* amorphous Ge27Ga26Te26Se21: ML-DFT-r2SCAN (remark: a learned potential made the glass) static dielectric constant 17.7
* trigonal NaCaScCl6 (space group P-31c): ML-r²SCAN+rVV10 E_f -2.53 eV per atom
* Si(110) on a Si(100) substrate: ML-r²SCAN+rVV10 (remark: this method failed a lab check) ideal work of separation 2.69 J m⁻²
* BaO2(001)/Cs2ZrCl6(110) heterostructure: ML-r²SCAN+rVV10 with HSE06 band edges hole barrier from BaO2 into Cs2ZrCl6 2.59 eV